Machine-learning estimates, not calculations

With ML-HSE06, we obtain for aluminum in place of one silicon atom next to a tantalum atom occupying a carbon site in 4H-SiC (remark: shallow levels aren't counted) a ε(+2/+1) above the valence band maximum of 0.03 eV.
Calculations on the nearest-neighbour configuration of the Al-on-Zn substitution and Mg occupying one In site in InGaZnO4 (P2/m) (an ordered alloy) with ML-HSE06 yield an energy lowering upon pairing, Al_Zn(+1) + Mg_In(0) → Al_Zn–Mg_In(+1) of 0.02 eV.
Calculations on a single Hf atom replacing Zr adjacent to the O_i defect in Hf0.5Zr0.5O2 in hafnia's polar orthorhombic form, with Hf and Zr in alternate (001) planes with ML-HSE06 yield a binding energy with the Fermi level at the conduction band's bottom of 0.28 eV.
With estimated HSE06, we obtain for S on the O sublattice adjacent to interstitial O in monoclinic ZrO2 a fixed-charge binding energy for S_O(0) + O_i(0) → S_O–O_i(0) of 1.53 eV.
With estimated HSE06, we obtain for the nearest-neighbour configuration of a single Ti atom replacing Ga and the Re_Ga substitutional defect in β-Ga2O3 a pair binding energy for a Fermi level at the host's own trapped hole's level of -1.8 eV.
Calculations on a nearest-neighbor pair of P replacing an O atom and C at an O site in α-quartz SiO2 with surrogate HSE06 yield a complex binding energy for total charge 0 of 3.02 eV.
Calculations on a single Zr atom replacing Sc adjacent to a single Fe interstitial in bixbyite Sc2O3 with ML-predicted HSE06 yield a complex binding energy, Zr_Sc(+1) + Fe_i(+3) → Zr_Sc–Fe_i(+4) of -0.81 eV.
Calculations on a nearest-neighbor pair of an O interstitial and a Mn atom occupying a Ge site in diamond-cubic Ge (Fd-3m) with surrogate HSE06 yield an association energy for Mn_Ge(0) + O_i(0) → Mn_Ge–O_i(0) of 0.57 eV.
Calculations on the Ba_Si-O_N complex in β-Si3N4 (P63/m) with ML-estimated HSE06 yield a stabilization energy of the pair in Ba_Si(+1) + O_N(+1) → Ba_Si–O_N(+2) of 1.3 eV.
Calculations on the Fe_Mo-Se_S pair in 2H-MoS2 (P63/mmc) with surrogate HSE06 yield a binding energy (positive if they attract) (Fermi level at the conduction band's bottom) of -0.05 eV.
Calculations on the Li_Al-P_Al complex in zinc-blende AlAs with estimated HSE06 (remark: shallow levels aren't counted) yield an energy of the 0/-1 transition above the valence band top of 1.79 eV.
With surrogate HSE06, we obtain for In on Al's site next to Mo on Al's site in θ-Al2O3 (C2/m) a binding energy (positive if they attract) (In_Al(0) + Mo_Al(-2) → In_Al–Mo_Al(-2)) of 0.24 eV.
With ML-HSE06, we obtain for In replacing a Ti atom paired with Zr at a Ti site in anatase TiO2 a pair binding energy (In_Ti(-1) + Zr_Ti(0) → In_Ti–Zr_Ti(-1)) of -0.05 eV.
With ML-estimated HSE06, we obtain for interstitial N adjacent to Ag substituting for Ga in wurtzite GaN (P63mc) a pair binding energy for a Fermi level at mid-gap of 1.77 eV.
Calculations on the O-on-P substitution paired with the Ga-on-P substitution at nearest-neighbour distance in zinc-blende InP (F-43m) with ML-estimated HSE06 yield a binding energy (positive if they attract) (between neutral defects) of 1.02 eV.
With ML-HSE06, we obtain for a H atom at an interstitial site beside substitutional La on the Zn sublattice in zinc-blende ZnSe (remark: shallow levels aren't counted) a +2/0 level below the conduction band minimum of 1.18 eV.
Calculations on the F_O-Zr_Zn pair in zincite (ZnO) with ML-estimated HSE06 yield a binding energy associated with F_O(+1) + Zr_Zn(+2) → F_O–Zr_Zn(+3) of -1.17 eV.
With surrogate r2SCAN, we obtain for Te_C with a neighbouring V_C in TiC (Fm-3m) (rock-salt) a migration enthalpy of 5.34 eV.
With ML-predicted HSE06, we obtain for the 1NN complex of substitutional Y on the O site with Sc substituting for Y in cubic Y2O3 (Ia-3) (remark: shallow levels aren't counted) a +3/+1 ionization level above the VBM of 3.25 eV.
With ML-predicted HSE06, we obtain for the As_O-Cr_i complex in HfO2 (Pca21) a charge-conserving binding energy for As_O(-1) + Cr_i(+2) → As_O–Cr_i(+1) of 1.36 eV.
Calculations on Mn on Al's site next to S on N's site in wurtzite AlN with ML-estimated HSE06 (remark: shallow levels aren't counted) yield a distance of the 0/-1 level below the conduction band of 0.2 eV.
With surrogate HSE06, we obtain for interstitial Si diffusion in Cu2O (Pn-3m) (cuprite, charge +4) a migration barrier of 1.2 eV.
Calculations on interstitial Fe next to interstitial Li in silicon with surrogate HSE06 (remark: shallow levels aren't counted) yield a (+2/+1) level measured from the valence band maximum of 0.31 eV.
With surrogate HSE06, we obtain for a complex of Mg on the In sublattice and Li occupying one In site at nearest-neighbour separation in bixbyite In2O3 a binding energy (positive if they attract) (between neutral defects) of 1.18 eV.